{"formula": "amorphous Ge18Sb19Te24Se39", "xc": "an ML model of a learned potential", "mass density [g/cm3]": 4.98}
{"formula": "BeMg15Si16As32", "sg": "P-4, #81", "case": "Si self-interstitial (Si_i)", "xc": "ML-r2SCAN with HSE06 band edges", "remark": "further charges may be stable", "(+1/0) CTL above the VBM [eV]": 1.11}
{"formula": "Co3Re on amorphous ZrO2", "xc": "ML-r²SCAN", "remark": "a learned potential made the glass; this method failed a lab check", "effective metal work function [eV]": 4.37}
{"formula": "Sr8CsFrAs4I6", "sg": "R-3m, #166", "xc": "ML-r²SCAN", "estimated band gap [eV]": 1.68}
{"formula": "YLa3O6", "sg": "R-3c", "case": "In on La's site", "xc": "an ML model of the study of a defect (r2SCAN, against HSE06's band edges, with one trapped carrier's self-interaction removed)", "remark": "further charges may be stable", "E_form (mid-gap Fermi level, growth conditions favoring the defect) [eV]": 1.05}
{"formula": "crystalline Hf3Nb on amorphous HfSiO4 with 4.5 O/nm² between them", "xc": "ML-r²SCAN", "remark": "a learned potential made the glass", "unrelaxed work of adhesion [J/m^2]": 2.16}
{"formula": "GaAs0.5625P0.4375/In0.3125Al0.6875As on GaAs(110)", "xc": "ML-HSE06 with spin–orbit coupling", "remark": "this method failed a lab check", "conduction band offset ΔE_c (positive if lower in GaAs0.5625P0.4375) [eV]": -0.05}
{"formula": "Co7Fe4ZnBeGe4", "sg": "P1, #1", "case": "(1 0 1) surface", "xc": "ML-r²SCAN", "surface energy σ [J/m^2]": 1.99}
{"formula": "Ga2Ca3N4", "sg": "C2/c, #15", "case": "C incorporated on the N sublattice (C_N), optimal growth conditions for forming the defect", "xc": "ML-r2SCAN with HSE06 band edges", "remark": "further charges may be stable", "formation energy (E_F = E_g/2) [eV]": 2.51}
{"formula": "MgCs2Po2", "sg": "Ibam, #72", "case": "(0 1 0) surface", "xc": "ML-r2SCAN+rVV10", "surface energy σ [J/m^2]": 0.18}
{"formula": "Ag2BaSiSe4", "sg": "I222, #23", "case": "Cu interstitial (Cu_i)", "xc": "an ML model of the study of a defect (r2SCAN+rVV10, against HSE06's band edges)", "remark": "further charges may be stable", "E_form (mid-gap Fermi level, growth conditions favoring the defect) [eV]": 1.50}
{"formula": "hexagonal Hf2S (0001) with a rhombohedral Bi4Se3 (0001) overlayer", "xc": "ML-r2SCAN+rVV10", "remark": "this method failed a lab check", "interface separation energy [J/m^2]": 2.95}
{"formula": "Fe6GaGe", "sg": "P4/mmm", "case": "Ge and Ga on each other's sites, charge: 0", "xc": "ML-r²SCAN", "energy required to interchange two atoms on nearby lattice sites [eV]": 0.11}
{"formula": "Pd3Se", "sg": "Cmcm, #63", "case": "neutral vacancy on the Pd sublattice (V_Pd), Pd-rich regime", "xc": "ML-r²SCAN", "formation enthalpy [eV]": 0.42}
{"formula": "Zn3SiPd17Pt6", "sg": "Amm2, #38", "xc": "ML-r²SCAN", "plasma frequency [eV]": 3.52}
{"formula": "AlAs (110) with a Zr3Si2 overlayer", "xc": "ML-r²SCAN", "γ_int [J/m^2]": 0.79}